Note that the room-temperature ML-estimated melting point of CuAlF4 is 828 kelvin.